Surrogate-model predictions

Compound, Method, Remark, Result
Pm-3m ZrRh3(111) on I4/mcm Hf2Ge(112), estimated r²SCAN+rVV10, -, interface separation energy 4.49 J/m²
tetragonal Sn(100)/hexagonal perovskite Ba5Nb4O15(0001), estimated r²SCAN+rVV10, this method failed a lab check: work of separation, interface separation energy 0.41 J/m²
cubic SrF2(110)/cubic CsPbBr3(110), estimated r²SCAN+rVV10, -, interface separation energy 0.38 J/m²
P-6m2 ZrTe(11-20) on Ccce AuSn4(001), estimated r²SCAN+rVV10, -, interface separation energy 1.23 J/m²
tetragonal FePt(101)/tetragonal Ta5Si3(110), estimated r²SCAN+rVV10, -, interface separation energy 4.17 J/m²
cubic TbNiSb(110)/zinc-blende AlSb(110), estimated r²SCAN+rVV10, -, interface separation energy 1.75 J/m²
Pm-3n Nb3Pt(110) on C2/c LaNbO4(010), estimated r²SCAN+rVV10, this method failed a lab check: work of separation, interface separation energy 1.86 J/m²
Cr(110) on Y2SiO5(−111) (X2 oxyorthosilicate structure), estimated r²SCAN+rVV10, this method failed a lab check: a work of adhesion's change between two substrates, work of interfacial separation per unit area 1.64 J/m²
post-perovskite CaPtO3(010)/tetragonal SnO2(100), estimated r²SCAN+rVV10, -, interface separation energy 1.6 J/m²
orthorhombic Ni3B(001)/tetragonal CoPt(001), estimated r²SCAN+rVV10, -, interface separation energy 4.73 J/m²
Im-3m Na(110) on Pnma NdBO3(101), estimated r²SCAN+rVV10, this method failed a lab check: work of separation, interface separation energy 0.64 J/m²
Hf(0001)/B-terminated aluminium diboride-type NbB2(0001) interface, estimated r²SCAN+rVV10, "this method has passed no lab check, and failed one on pairs that react", work of interfacial separation per unit area 7.2 J/m²
cubic HfC(100)/cubic ScPt(110), estimated r²SCAN+rVV10, -, interface separation energy 2.06 J/m²
hexagonal K3As(10-11)/rock-salt MgO(100), estimated r²SCAN+rVV10, -, interface separation energy 0.26 J/m²
L12 NbIr3(110)/tetragonal Ni3P(110), estimated r²SCAN+rVV10, -, interface separation energy 3.85 J/m²
cubic La(111)/orthorhombic Nb2B3(111), estimated r²SCAN+rVV10, -, interface separation energy 3.07 J/m²
cubic AcH2(111)/hexagonal WN(10-10), estimated r²SCAN+rVV10, -, interface separation energy 2.25 J/m²
I4/mmm Bi2O2Se(101) on R-3m Ca2PI(0001), estimated r²SCAN+rVV10, -, interface separation energy 0.2 J/m²
Fddd TiGe2(001) on Pnma LaBO3(100), estimated r²SCAN+rVV10, this method failed a lab check: work of separation, interface separation energy 1.27 J/m²
monoclinic TaAs2(20-1)/α-V2C(010), estimated r²SCAN+rVV10, -, interface separation energy 3.17 J/m²
Cu(001)/SnO2-terminated cubic perovskite-type BaSnO3(001) interface, estimated r²SCAN+rVV10, this method failed a lab check: a work of adhesion's change between two substrates, work of interfacial separation per unit area 1.66 J/m²
tetragonal CaO2(001)/monoclinic BiScO3(010), estimated r²SCAN+rVV10, -, interface separation energy 0.63 J/m²
I4/mmm MoSi2(001) on C2/m Ta2Te3(20-1), estimated r²SCAN+rVV10, -, interface separation energy 0.76 J/m²
hcp Os(10-11)/hexagonal Zr5Ge3(10-10), estimated r²SCAN+rVV10, -, interface separation energy 5.11 J/m²
Cu(001)/TiSi2(111) (C49 type) interface, estimated r²SCAN+rVV10, "this method has passed no lab check, and failed one on pairs that react", work of interfacial separation per unit area 2.88 J/m²
orthorhombic PdSi(011)/cubic HfW2(100), estimated r²SCAN+rVV10, -, interface separation energy 4.61 J/m²
tetragonal TaO2(100)/orthorhombic SrCaSn(001), estimated r²SCAN+rVV10, this method failed a lab check: work of separation, interface separation energy 1.06 J/m²
La(111)/Mo-terminated rhombohedral MoB2-type MoB2(0001) interface, estimated r²SCAN+rVV10, "this method has passed no lab check, and failed one on pairs that react", work of interfacial separation per unit area 2.99 J/m²
P6/mmm LaGa2(0001) on Pm-3n Cr3Si(111), estimated r²SCAN+rVV10, -, interface separation energy 3.79 J/m²
cubic V3Sn(110)/SiO2(110) [I-42d], estimated r²SCAN+rVV10, this method failed a lab check: work of separation, interface separation energy 2.79 J/m²
AlB2-type YSi2(10-11)/hexagonal LaBr3(10-10), estimated r²SCAN+rVV10, this method failed a lab check: work of separation, interface separation energy 0.34 J/m²
Be(0001)/calcite-type CaCO3(10−14) interface, estimated r²SCAN+rVV10, this method failed a lab check: a work of adhesion's change between two substrates, work of interfacial separation per unit area 0.68 J/m²